Machine-learning estimates, not calculations

Compound	Symmetry	Case	Method	Result
2H-MoS₂	P6₃/mmc, No. 194	Cu substitutional on Mo next to a Nb substitutional on Mo	estimated HSE06	binding energy Eb for (Cu(Mo)–Nb(Mo))[3-] from Cu(Mo)[2-] + Nb(Mo)[-] (> 0 is attractive) -0.72 eV
diamond cubic Si	-	substitutional Ga next to interstitial vanadium	ML-HSE06	binding energy Eb for (Ga(Si)–vanadiumᵢ)[+] from Ga(Si)[-] + vanadiumᵢ[2+] (> 0 is attractive) 1.1 eV